* triclinic B28H26NO8P3 in P-1: ML-r²SCAN+rVV10 predicted electronic band gap 3.96 eV
* ZrNI bilayer: ML-r²SCAN+rVV10 (remark: this method failed a lab check) work of separation W_sep 0.261 J/m²